Estimated by a model fitted to DFT

{"formula": "orthorhombic SrV₂O₆(001) grown on cubic CdF₂(111)", "xc": "estimated r2SCAN+rVV10", "work of interfacial separation [J/m2]": 0.8}
{"formula": "P4/mmm CoPt(001) on P213 CoSi(110)", "xc": "estimated r2SCAN+rVV10", "work of interfacial separation [J/m2]": 3.9}
{"formula": "tetragonal MoO₂(101) grown on orthorhombic LaGaO₃(110)", "xc": "estimated r2SCAN+rVV10", "remark": "this method failed a lab check: work of separation", "work of interfacial separation [J/m2]": 2}
{"formula": "tetragonal Mo₅Si₃(100) grown on fcc Co(100)", "xc": "estimated r2SCAN+rVV10", "work of interfacial separation [J/m2]": 4.8}
{"formula": "L12 HfIr₃(110) grown on trigonal Er₂O₂Se(011̄1)", "xc": "estimated r2SCAN+rVV10", "remark": "this method failed a lab check: work of separation", "work of interfacial separation [J/m2]": 1.9}
{"formula": "cubic BeSe(110) grown on tetragonal PtS(101)", "xc": "estimated r2SCAN+rVV10", "work of interfacial separation [J/m2]": 0.4}
{"formula": "marcasite-type NiSb₂(010) grown on rock-salt KF(100)", "xc": "estimated r2SCAN+rVV10", "remark": "this method failed a lab check: work of separation", "work of interfacial separation [J/m2]": 0.2}
{"formula": "CsCl-type NdHg(110) grown on cubic Tl₂PtCl₆(110)", "xc": "estimated r2SCAN+rVV10", "remark": "this method failed a lab check: work of separation", "work of interfacial separation [J/m2]": 1.9}